# Output of a DFT surrogate for materials that may not exist

AgBe2AlS4 (I-42m) by ML-r²SCAN (remark: without LO-TO splitting) => highest phonon wavenumber at q = 0 (without LO–TO splitting) 563 cm^-1
Ca₃Al₂As₄ (C2/c) by ML-r²SCAN (remark: without LO-TO splitting) => highest phonon wavenumber at q = 0 (without LO–TO splitting) 365 cm^-1